ML estimates for known or invented materials.

| formula | space group | system | method | remark | result |
|---|---|---|---|---|---|
| PtTe₂ (0001) contact to CdAs₂O₆ (10-11), lattice match 3 | - | - | ML-r²SCAN+rVV10 with HSE06 band edges | this method failed a lab check | n-type Schottky barrier 0.3 eV |
| orthorhombic Mo₃Al₂B₁₂ (molybdenum aluminum boride) | Cmmm, No. 65 | - | ML-DFT (r2SCAN) | - | modulus of elasticity in shear 168 GPa |
| BS | P-3c1 | Br on S's site | ML-DD-RSH-CAM | further charges may be stable | (+1/0) level relative to the valence band maximum 2.0 eV |
| SrZrO₃/La₀.₅Y₀.₅InO₃ interface, (001) orientation, at the in-plane lattice constant of AgNbO₃ | - | - | an ML model of a dielectric-dependent hybrid + spin-orbit coupling | this method failed a lab check | CBO (La₀.₅Y₀.₅InO₃ relative to SrZrO₃) -0.3 eV |
| monoclinic Y₆CN₂S₃ | C2/m, No. 12 | (112) facet | ML-DFT (r2SCAN) | - | surface energy per unit area 0.9 J/m^2 |
| tetragonal GeO₂ | P4₂/mnm, No. 136 | substitutional S on the O site | ML-r²SCAN with HSE06 band edges | further charges may be stable | (+1/0) level relative to the valence band maximum 1.3 eV |
| hexagonal Ba₃MgAl₂O₉ (barium magnesium aluminum oxide) | P6₃/mmc, No. 194 | - | ML-DFT (r2SCAN) | - | modulus of elasticity in shear 57 GPa |
| rhombohedral PrAl₁₆Fe₁₂Si₅ (praseodymium aluminum iron silicide) | R-3m, No. 166 | - | ML-DFT (r2SCAN) | - | modulus of elasticity in shear 95 GPa |
| orthorhombic Al₂Mn₂MgLu₄O₁₂ | Pmma, No. 51 | - | ML-DFT (r2SCAN) | - | predicted band gap 1.7 eV |
| tetragonal intermetallic TiWCo₆ | P4/mmm, No. 123 | - | ML-DFT (r2SCAN) | - | modulus of elasticity in shear 118 GPa |
| PbInMo12S16 | R-3 | - | ML-DFT (r2SCAN) | without LO-TO splitting | top zone-centre optical mode 419 cm-1 |
| amorphous Al77Hf15Bi8 oxide | - | - | ML-r²SCAN with HSE06's shift | a learned potential made the glass; this method failed a lab check | predicted Tauc gap energy E_T 4.8 eV |